compound & theory & remark & static relative permittivity \\
\hline
a-WGeON (20.4 at.% W, 9.6 at.% Ge, 49 at.% O and 21 at.% N) & ML-r2SCAN & a learned potential made the glass & 12.2 \\
amorphous Zn51B35W14 oxide & ML-r2SCAN & a learned potential made the glass & 9.5 \\
amorphous Si62P23Al15 oxide & ML-r2SCAN & a learned potential made the glass & 4.12 \\
amorphous Ti45Pb25Nb17Si13 oxide & ML-r2SCAN & a learned potential made the glass & 22.6 \\
amorphous Ag70W22Zn8 oxide & ML-r2SCAN & a learned potential made the glass & 16.6 \\
a-B0.549N0.451:H (29 at.% H, ρ = 2.405 g/cm³) & ML-r2SCAN & a learned potential made the glass & 7.06 \\
amorphous tin lanthanum oxide (Sn0.73La0.27O1.865) & ML-r2SCAN & a learned potential made the glass & 16.7 \\
Sn$_{12.9}$Al$_{10.4}$Zr$_{8.6}$In$_{3.9}$O$_{64.3}$ glass & ML-r2SCAN & a learned potential made the glass & 14.9 \\